Formula  Functional  Remark  n-type SBH [eV]
Mo (100)/monolayer MoSSe (S side down)  ML-r2SCAN+rVV10 with HSE06 band edges  this method failed a lab check  0.71